{"formula": "Al1 Fr1 Te2", "sg": "I4/mcm, No. 140", "case": "(114)-oriented surface", "xc": "ML-r2SCAN+rVV10", "ionization potential [eV]": 4.53}
{"formula": "Cl5 K1 Te1", "sg": "Cc, No. 9", "case": "(11-1)-oriented surface", "xc": "ML-r²SCAN", "ionization potential [eV]": 7.18}
{"formula": "Ba1 S1", "sg": "P63/mmc, No. 194", "case": "(11-20)-oriented surface", "xc": "ML-r2SCAN+rVV10", "ionization potential [eV]": 4.08}
{"formula": "Bi2 Pb3 Po2 S4", "sg": "R-3m, No. 166", "case": "(10-14)-oriented surface", "xc": "ML-r2SCAN+rVV10", "ionization potential [eV]": 4.61}
{"formula": "Pt2 S2 Si1", "sg": "Pbcn, No. 60", "case": "(001)-oriented surface", "xc": "ML-r²SCAN", "ionization potential [eV]": 5.67}
{"formula": "Ag5 Br30 Cs6 Er5 K4", "sg": "Fdd2, No. 43", "case": "(100)-oriented surface", "xc": "ML-r2SCAN+rVV10", "remark": "4f levels left out", "ionization potential [eV]": 5.83}
{"formula": "As1 Ca2 Na1 S4 Y2", "sg": "C2/m, No. 12", "case": "(31-2)-oriented surface", "xc": "ML-r²SCAN", "ionization potential [eV]": 4.20}
{"formula": "Gd2SiO5", "sg": "Pnma", "case": "(101) surface", "xc": "ML-r²SCAN", "ionization potential [eV]": 5.98}
{"formula": "O20 Sn7 Zr3", "sg": "Cmmm, No. 65", "case": "(011)-oriented surface", "xc": "ML-r2SCAN+rVV10", "ionization potential [eV]": 7.52}
{"formula": "SrZn(GeO3)2", "sg": "R-3", "case": "(01-12) surface", "xc": "ML-r2SCAN+rVV10", "ionization potential [eV]": 6.83}
{"formula": "Ba4 H2 O5", "sg": "P-3m1, No. 164", "case": "(01-12)-oriented surface", "xc": "ML-r²SCAN", "ionization potential [eV]": 3.40}
{"formula": "F1 Nb1 O2", "sg": "Ima2, No. 46", "case": "(010)-oriented surface", "xc": "ML-r2SCAN+U", "ionization potential [eV]": 8.42}
{"formula": "Bi3 In4 S10", "sg": "P-1, No. 2", "case": "(001)-oriented surface", "xc": "ML-r²SCAN", "ionization potential [eV]": 5.69}
{"formula": "La3 O7 P1", "sg": "C2/m, No. 12", "case": "(20-1)-oriented surface", "xc": "ML-r2SCAN+rVV10", "ionization potential [eV]": 5.85}
{"formula": "Hf4 O12 Rb4 Sn1", "sg": "P-3m1, No. 164", "case": "(01-14)-oriented surface", "xc": "ML-r²SCAN", "ionization potential [eV]": 4.69}
{"formula": "Sn1 Te1", "sg": "Pnnm, No. 58", "case": "(100)-oriented surface", "xc": "ML-r²SCAN", "ionization potential [eV]": 4.48}
{"formula": "Be2PN3", "sg": "Cmc21", "case": "(010) surface", "xc": "ML-r²SCAN", "ionization potential [eV]": 6.63}
{"formula": "SiI2Cl", "sg": "C2/m", "case": "(10-1) surface", "xc": "ML-r2SCAN+rVV10", "ionization potential [eV]": 6.75}
{"formula": "CeI2Br2", "sg": "Immm", "case": "(011) surface", "xc": "ML-r2SCAN+rVV10", "ionization potential [eV]": 6.87}
{"formula": "Lu12Hf9WO39", "sg": "R-3", "case": "(13-44) surface", "xc": "ML-r²SCAN", "ionization potential [eV]": 6.08}
{"formula": "Y3Bi5O12", "sg": "Ia-3d", "case": "(110) surface", "xc": "ML-r²SCAN", "ionization potential [eV]": 5.00}
{"formula": "F8 Pa1 Rb2 Tl1", "sg": "I-4m2, No. 119", "case": "(1110)-oriented surface", "xc": "ML-r²SCAN", "ionization potential [eV]": 6.98}
{"formula": "Cd30 Se32 Si1", "sg": "P-43m, No. 215", "case": "(100)-oriented surface", "xc": "ML-r2SCAN+rVV10", "ionization potential [eV]": 5.63}
{"formula": "O56 Sn1 Y16 Zr15", "sg": "R-3m, No. 166", "case": "(01-18)-oriented surface", "xc": "ML-r²SCAN", "ionization potential [eV]": 5.83}